Surrogate-model predictions for real and hypothetical materials:

Formula & Symmetry & Theory & Hyperbolic bandwidth [eV] \\
\hline
BiC₂Hf₄Zn & P6̄m2 & ML-r2SCAN & 0.000 \\
Cu₂PtSn₄ & R3̄m & ML-r2SCAN & 0.000 \\
LaLi₂Sc & P4/mmm & ML-r2SCAN & 0.000 \\
Ba2RhAu3Sn4 & P-4m2 & ML-r2SCAN & 0.000 \\